# A fitted model's guesses for known or invented materials (not calculations)

Calculations on non-crystalline SiO<sub>2</sub>–MgO (75 mol% SiO<sub>2</sub>, 25 mol% MgO) with an ML model of a learned potential yield a mass density of 2.34 g/cm³.
With an ML model of a learned potential, we obtain for amorphous Si83Y17 oxynitride with 19% N a mass density of 2.91 g/cm³.
Calculations on amorphous Se52Al48 oxide with an ML model of a learned potential yield a mass density of 3.27 g/cm³.
Calculations on non-crystalline Si<sub>0.75</sub>Mg<sub>0.25</sub>O<sub>1.19</sub>N<sub>0.37</sub> with an ML model of a learned potential yield a mass density of 2.60 g/cm³.